Estimated by a model fitted to DFT

## α-Al2O3, complex of Ga substituting for O and one C atom in place of a host Al atom at nearest-neighbour separation
ML-predicted HSE06 results
remark: shallow levels aren't counted
-3/-4 ionization level above the VBM: 6.68 eV